Surrogate-model predictions

We ran ML-estimated r2SCAN+rVV10 on Pm-3m NbRh3(100) on I41/a SrZnF4(001) (remark: this method failed a lab check: work of separation) and found that its work of separation W$_{sep}$ is 1.65 J m⁻². When Cmc21 K2Se3(010) on P63mc MgTe(11-20) is calculated with ML-estimated r2SCAN+rVV10, the work of separation W$_{sep}$ is 0.51 J m⁻². When P-3m1 BaMg2Bi2(0001) on R-3c CaCO3(10-14) is calculated with ML-estimated r2SCAN+rVV10, the work of separation W$_{sep}$ is 0.96 J m⁻². We ran ML-estimated r2SCAN+rVV10 on Hf (0001) deposited on GaPO$_{4}$ (01$\bar{1}$2) (remark: this method failed a lab check: a work of adhesion's change between two substrates) and found that its work of separation W$_{sep}$ is 2.59 J m⁻². We ran ML-estimated r2SCAN+rVV10 on the orthorhombic Ta$_{5}$B$_{6}$ (010)/cubic Co$_{2}$MnSi (110) interface and found that its work of separation W$_{sep}$ is 4.99 J m⁻². We ran ML-estimated r2SCAN+rVV10 on Pnma HfSi(001) on Pnma Ni2Ge(100) and found that its work of separation W$_{sep}$ is 3.59 J m⁻². We ran ML-estimated r2SCAN+rVV10 on the bcc Nb (110)/tetragonal BiOCl (001) interface (remark: this method failed a lab check: work of separation) and found that its work of separation W$_{sep}$ is 0.92 J m⁻². We ran ML-estimated r2SCAN+rVV10 on monoclinic Ta2Se3(10-1) on a tetragonal K2PtCl4(001) substrate (remark: this method failed a lab check: work of separation) and found that its work of separation W$_{sep}$ is 0.19 J m⁻². When the cubic CaO (100)/hexagonal GaN (11$\bar{2}$0) interface is calculated with ML-estimated r2SCAN+rVV10, the work of separation W$_{sep}$ is 0.83 J m⁻². When Ce(001) on Ti-ended Ti2SC(0001) (211 MAX structure) is calculated with ML-estimated r2SCAN+rVV10 (remark: this method has passed no lab check, and failed one on pairs that react), the work of separation W$_{sep}$ is 2.81 J m⁻². When the cubic TmAu (110)/hexagonal PdTe (10$\bar{1}$1) interface is calculated with ML-estimated r2SCAN+rVV10, the work of separation W$_{sep}$ is 2.23 J m⁻². When the cubic ScPt$_{3}$ (100)/tetragonal Ba$_{2}$SnO$_{4}$ (001) interface is calculated with ML-estimated r2SCAN+rVV10 (remark: this method failed a lab check: work of separation), the work of separation W$_{sep}$ is 1.96 J m⁻². When P-3m1 SnS2(0001) on P42/mnm GeO2(100) is calculated with ML-estimated r2SCAN+rVV10, the work of separation W$_{sep}$ is 0.17 J m⁻². We ran ML-estimated r2SCAN+rVV10 on the orthorhombic NiGe (011)/orthorhombic HfSi (210) interface and found that its work of separation W$_{sep}$ is 2.58 J m⁻². We ran ML-estimated r2SCAN+rVV10 on CuPd (110) deposited on TiSi (110) (remark: this method has passed no lab check, and failed one on pairs that react) and found that its work of separation W$_{sep}$ is 3.38 J m⁻². We ran ML-estimated r2SCAN+rVV10 on the orthorhombic Ag$_{3}$PS$_{4}$ (100)/orthorhombic SrZnO$_{2}$ (101) interface and found that its work of separation W$_{sep}$ is 0.92 J m⁻².